Task: estimate the ML-r²SCAN result for Ga₇Zn [I4/mmm].
Answer: absorption cross section per particle volume (C_abs/V) for a small sphere immersed in water, 400 to 700 nm 2.3 μm²/μm³

Q: What does ML-r²SCAN give for ScNb₃Cu₂ [P3m1]?
A: The absorption cross section per particle volume (C_abs/V) for a small sphere immersed in water, 400 to 700 nm is 12 μm²/μm³.

Task: estimate the ML-r²SCAN result for Ti₂CuZn₃ [P6₃/mmc].
Answer: absorption cross section per particle volume (C_abs/V) for a small sphere immersed in water, 400 to 700 nm 20 μm²/μm³

Q: What does ML-r²SCAN give for Mg3Ru [P63/mmc]?
A: The absorption cross section per particle volume (C_abs/V) for a small sphere immersed in water, 400 to 700 nm is 16 μm²/μm³.

Q: What does ML-r2SCAN+rVV10 give for La₃Bi₂MoPd₄Pt [C2/m]?
A: The absorption cross section per particle volume (C_abs/V) for a small sphere immersed in water, 400 to 700 nm is 14 μm²/μm³.

Q: What does ML-r2SCAN+rVV10 give for Zr6InTe5 [C2/m]?
A: The absorption cross section per particle volume (C_abs/V) for a small sphere immersed in water, 400 to 700 nm is 18 μm²/μm³.

Task: estimate the ML-r²SCAN result for OsRh₂Ir₃ [C2/m].
Answer: absorption cross section per particle volume (C_abs/V) for a small sphere immersed in water, 400 to 700 nm 6.7 μm²/μm³

Task: estimate the ML-r²SCAN result for BaLaAl₄Zn₂Ru₂ [P3̄m1].
Answer: absorption cross section per particle volume (C_abs/V) for a small sphere immersed in water, 400 to 700 nm 19 μm²/μm³

Task: estimate the ML-r²SCAN result for LaYNiPt [Amm2].
Answer: absorption cross section per particle volume (C_abs/V) for a small sphere immersed in water, 400 to 700 nm 17 μm²/μm³

Q: What does ML-r²SCAN give for NbW₂Co [Fm3̄m]?
A: The absorption cross section per particle volume (C_abs/V) for a small sphere immersed in water, 400 to 700 nm is 9 μm²/μm³.

Task: estimate the ML-r²SCAN result for ZrMn₃Pt₁₅Au₃ [Fmmm].
Answer: absorption cross section per particle volume (C_abs/V) for a small sphere immersed in water, 400 to 700 nm 13 μm²/μm³

Task: estimate the ML-r²SCAN result for Ni₂LiSe [P6̄m2].
Answer: absorption cross section per particle volume (C_abs/V) for a small sphere immersed in water, 400 to 700 nm 21 μm²/μm³

Q: What does ML-r²SCAN give for RhIr₂Sn₃ [Amm2]?
A: The absorption cross section per particle volume (C_abs/V) for a small sphere immersed in water, 400 to 700 nm is 19 μm²/μm³.

Q: What does ML-r²SCAN give for AlInGe [Fddd]?
A: The absorption cross section per particle volume (C_abs/V) for a small sphere immersed in water, 400 to 700 nm is 5.1 μm²/μm³.

Q: What does ML-r2SCAN+rVV10 give for ScGa₆Bi₄ [P6̄m2]?
A: The absorption cross section per particle volume (C_abs/V) for a small sphere immersed in water, 400 to 700 nm is 8.3 μm²/μm³.

Task: estimate the ML-r²SCAN result for Sc5Co2Rh [I4/mcm].
Answer: absorption cross section per particle volume (C_abs/V) for a small sphere immersed in water, 400 to 700 nm 14 μm²/μm³

Task: estimate the ML-r²SCAN result for LaCa₃ [Pmm2].
Answer: absorption cross section per particle volume (C_abs/V) for a small sphere immersed in water, 400 to 700 nm 45 μm²/μm³

Q: What does ML-r²SCAN give for CuN₂ [C2/c]?
A: The absorption cross section per particle volume (C_abs/V) for a small sphere immersed in water, 400 to 700 nm is 27 μm²/μm³.

Q: What does ML-r²SCAN give for Hf₂Pd₂Ag₂InFe [P4̄m2]?
A: The absorption cross section per particle volume (C_abs/V) for a small sphere immersed in water, 400 to 700 nm is 17 μm²/μm³.

Task: estimate the ML-r²SCAN result for Hf4NAsC2 [P-4m2].
Answer: absorption cross section per particle volume (C_abs/V) for a small sphere immersed in water, 400 to 700 nm 16 μm²/μm³

Task: estimate the ML-r²SCAN result for ZnGaAl₃ [P2₁/m].
Answer: absorption cross section per particle volume (C_abs/V) for a small sphere immersed in water, 400 to 700 nm 2.8 μm²/μm³

Q: What does ML-r²SCAN give for ZrBe₂ [I4₁/amd]?
A: The absorption cross section per particle volume (C_abs/V) for a small sphere immersed in water, 400 to 700 nm is 19 μm²/μm³.

Q: What does ML-r²SCAN give for Ca₃Mg₁₂Al₃₅Pd₁₄Pt₃ [P4̄3m]?
A: The absorption cross section per particle volume (C_abs/V) for a small sphere immersed in water, 400 to 700 nm is 16 μm²/μm³.

Task: estimate the ML-r²SCAN result for Ca5Pt2In [I4/mcm].
Answer: absorption cross section per particle volume (C_abs/V) for a small sphere immersed in water, 400 to 700 nm 33 μm²/μm³